## Hf₃Co₂CuSn₃Rh₃ (space group P6₃mc)
ML-r2SCAN meta-GGA results
R_min at the reflectivity dip: 45.0 %

## Sc3TiCo8 (space group Pmm2)
ML-r2SCAN meta-GGA results
R_min at the reflectivity dip: 55.0 %

## calcium scandium hafnium silicide Ca₃Sc₂HfSi₆ (space group C2/m)
ML-r2SCAN meta-GGA results
R_min at the reflectivity dip: 40.8 %

## Al₂Cu₃Ga₆ intermetallic (space group P6̄m2)
ML-r2SCAN meta-GGA results
R_min at the reflectivity dip: 74.8 %

## CaLaPt₄Ga₂ intermetallic (space group P6̄m2)
ML-r2SCAN meta-GGA results
R_min at the reflectivity dip: 42.2 %

## LaCo₃Ga₄ intermetallic (space group P4/mmm)
ML-r2SCAN meta-GGA results
R_min at the reflectivity dip: 48.5 %

## lithium nickel silicide Li₂NiSi (space group P3̄)
ML-r2SCAN meta-GGA results
R_min at the reflectivity dip: 38.3 %

## MnNiZnGa intermetallic (space group F4̄3m)
ML-r2SCAN meta-GGA results
R_min at the reflectivity dip: 35.2 %

## BaSr₂ZrPt intermetallic (space group P4/mmm)
ML-r2SCAN meta-GGA results
R_min at the reflectivity dip: 43.7 %

## Hf₂Ti₇As₃Pd₁₀ (space group P3̄m1)
ML-r2SCAN meta-GGA results
R_min at the reflectivity dip: 44.3 %

## barium zinc germanide Ba₆Zn₂Ge (space group Fmmm)
ML-r2SCAN+rVV10 results
R_min at the reflectivity dip: 39.3 %

## Zr₆Sb₂AsC₃ (space group P2₁/m)
ML-r2SCAN meta-GGA results
R_min at the reflectivity dip: 40.4 %